Estimated by a model fitted to DFT

4H-SiC in P63mc, nearest-neighbor pair of palladium in place of one carbon atom and silver in place of one silicon atom by ML-estimated HSE06 -> binding energy associated with Ag_Si(-2) + Pd_C(0) → Ag_Si–Pd_C(-2) 2.04 eV
orthorhombic Si2N2O, Ti_int^+1 by ML-r2SCAN -> migration barrier 0.78 eV
tetragonal SrTiO3 in I4/mcm, 1NN complex of a single Si atom replacing Sr with the N interstitial by ML-HSE06 (remark: shallow levels aren't counted) -> +1/0 thermodynamic level below the CBM 0.32 eV
ZnS in F-43m, migration of interstitial Ge, zinc-blende, charge 0 by estimated HSE06 -> migration barrier 0.82 eV
HfZrO4 in Pc, nearest-neighbour configuration of Sc at a site normally held by Hf and B on the Zr sublattice, an ordered alloy by ML-HSE06 (remark: shallow levels aren't counted) -> 0/-2 ionization level above the VBM 1.48 eV
YOF in R-3m, Hf(i)(+2), rhombohedral by ML-predicted HSE06 -> migration barrier 2.15 eV
zinc-blende InP, single Te atom replacing P as a nearest neighbour of one Sr atom in place of a host In atom by estimated HSE06 -> complex binding energy with E_F at the valence band's top 0.3 eV
C54 TiSi2, W_Si–V_Si complex by ML-r2SCAN -> migration barrier 1.74 eV
HfO2 in Pca21, W at a site normally held by Hf paired with Ta substituting for Hf at nearest-neighbour distance by estimated HSE06 (remark: shallow levels aren't counted) -> transition level above valence band (+2/+1) 3.32 eV
Ni, P on the Ni site paired with a Ni vacancy, fcc by surrogate r2SCAN -> long-range migration barrier 1.25 eV
bulk 2H-MoS2, aluminum atom occupying a molybdenum site next to interstitial nickel by ML-predicted HSE06 -> binding energy when E_F lies at the valence band's top 0.92 eV
wurtzite BeO, complex of a Li_Be substitution and a N interstitial by ML-estimated HSE06 -> binding energy evaluated at the valence band's top 1.75 eV